Learned estimates of DFT results for real and hypothetical materials:

compound, space group, method, bulk modulus (K) [GPa]
AgCa2(Si2O7)2, P-1, ML-r²SCAN+U, 61
HfNi2Ru, P4/mmm, ML-r²SCAN, 209